Machine-learning estimates, not calculations

| Crystal | Space group | Case | Method | Result |
|---|---|---|---|---|
| β-gallium oxide | - | V_O-mediated Br_O diffusion, q = +3 | surrogate HSE | migration barrier 2.09 eV |
| cubic calcium fluoride (CaF₂) | No. 225 | bromine–carbon complex (Br_F–C_Ca) | surrogate HSE | association energy for (Br_F-C_Ca)[+2] formed from Br_F[0] + C_Ca[+2] (positive if bound) 2.07 eV |
| 2H-MoS2 | P63/mmc | Mg on Mo's site next to interstitial vanadium (V, which isn't a vacancy) | surrogate HSE | association energy for (Mg_Mo-vanadiumᵢ)[-1] formed from Mg_Mo[-2] + vanadiumᵢ[+1] (positive if bound) 2.63 eV |
| AlN | P63mc | Ga migration by the interstitial mechanism, wurtzite, charge -1 | estimated r²SCAN | migration barrier 1.2 eV |